Crystal & Space group & Method & Plasma energy ħω_p [eV] \\
\hline
cubic Zn₃In₃Cu₂Ir₄ & Pm3̄m & ML-r2SCAN & 5.2 \\
tetragonal Hf₂Ni₃ & I4/mmm & ML-r2SCAN & 4.1 \\
orthorhombic B₆W₉C₁₀ & Amm2 & ML-r2SCAN & 3.0 \\
rhombohedral Sr₂Sb & R3̄m & ML-r2SCAN & 1.6 \\
hexagonal Sc₃Cu₁₀Ge₉Pd₆ & P6̄m2 & ML-r2SCAN & 3.6 \\
ZnV2Te4 & Fd-3m & ML-r2SCAN & 0.9 \\
tetragonal V₃WRu₂ & P4/mmm & ML-r2SCAN & 4.4 \\
tetragonal Hf₂Mo₅B₄ & I4̄ & ML-r2SCAN & 2.8 \\